Estimated by a model fitted to DFT

surrogate hybrid DFT (HSE06) predicts that Si on Hf's site next to interstitial Fe in monoclinic HfO2 (P21/c) has a binding energy Eb ((Si_Hf-Feᵢ)• from Si_Hf× + Feᵢ•, energy released on pairing) of 1.18 eV.